Mg3Ta3Zn2CuO12 in No. 1
functional: ML-r2SCAN meta-GGA
electron polaron binding energy Ep: 238 meV

ScIn5Ga6 in No. 71
functional: ML-r2SCAN meta-GGA
CIE L*: 92.4